| crystal | space group | system | theory | remark | result |
|---|---|---|---|---|---|
| Li2Fe(SbO4)2 | P-1 | - | ML-HSE06 hybrid DFT | - | estimated bandgap 2.4 eV |
| amorphous GeAsSe (atomic ratio Ge:As:Se = 7:63:30) | - | - | ML-r²SCAN+D3 | a learned potential made the glass | estimated electronic gap not counting tail states 1.4 eV |
| FeBaSi<sub>3</sub> | I4mm | - | ML-r2SCAN meta-GGA | - | unscreened plasma frequency 2.9 eV |
| Ti<sub>15</sub>PbCs<sub>16</sub>O<sub>40</sub> | Cm | neutral O-site vacancy, O-rich | ML-r²SCAN+U | - | formation enthalpy 1.1 eV |
| MgSrSbF | P4/nmm | Sb-site vacancy, in the growth that favours it most | ML-r²SCAN with HSE06 band edges | further charges may be stable | formation energy ΔE<sub>f</sub> with the Fermi level at the center of the bandgap 0.9 eV |
| In0.625Ga0.375P/In0.375Al0.625As on InAs(001) | - | - | ML-HSE06 with spin–orbit coupling | this method failed a lab check | valence band offset ΔE<sub>v</sub> (positive if lower in In<sub>0.375</sub>Al<sub>0.625</sub>As) 0.0 eV |
| Ga<sub>4</sub>Sc<sub>6</sub>Ca<sub>5</sub>F<sub>40</sub> | P-62m | - | ML-r2SCAN meta-GGA | - | estimated bandgap 6.8 eV |
| BiGa<sub>16</sub>As<sub>15</sub>(10-10) surface | P3m1 | - | ML-r2SCAN meta-GGA | - | specific surface energy 0.6 J/m2 |
| amorphous GeTeSeS (atomic ratio Ge:Te:Se:S = 26:11:51:12) | - | - | ML-r²SCAN+rVV10 | a learned potential made the glass | Young's modulus 15 GPa |
| GaMgAgTe<sub>3</sub> | Cm | - | ML-r²SCAN+rVV10 | - | modulus of rigidity 15 GPa |
| ThPo7O16 | Fm-3m | - | ML-r²SCAN+U | - | B<sub>0</sub> 150 GPa |
| amorphous Si58Mg24Ta18 oxynitride with 23% N | - | - | an ML model of a learned potential | - | ρ<sub>mass</sub> 3.8 g cm⁻³ |
| TiC(110) with a Ni(111) overlayer | - | - | ML-r²SCAN+rVV10 | this method failed a lab check | W<sub>sep</sub> 4.8 J/m2 |
| Si<sub>4</sub>SnC<sub>3</sub> | Cmc2<sub>1</sub> | interstitial Si, in the growth that favours it most | ML-r²SCAN with HSE06 band edges | further charges may be stable | formation energy ΔE<sub>f</sub> with the Fermi level at the center of the bandgap 4.5 eV |
| In<sub>2</sub>GeS<sub>4</sub> | P-3 | In-site Cr | an ML model of the study of a defect (r²SCAN+rVV10, against HSE06's band edges) | further charges may be stable | formation energy of the defect with the Fermi level at mid-gap, under growth conditions that favour it 0.7 eV |
| La<sub>17</sub>O<sub>21</sub>N<sub>3</sub> | Pca2<sub>1</sub> | - | ML-r2SCAN meta-GGA | - | static dielectric constant κ 27 |